Crystal	Symmetry	Method	Result
SrZnGa3	I4mm	ML-r²SCAN	best-axis ρλ 13 ×10⁻¹⁶ Ω m²
CaBiO3	R3	ML-r²SCAN	cohesive energy with SOC 4.4 eV/atom